# Predictions of a model fitted to DFT for materials that may not exist

Zn₃Ru₂O₉ (No. 2); ML-r²SCAN; atomization energy per atom: 4.2 eV atom⁻¹
Ra₃CaTaSbO₉ (No. 164); ML-r2SCAN shifted to the HSE06 gap; direct contribution to the absorption coefficient at 589 nm: 0 per μm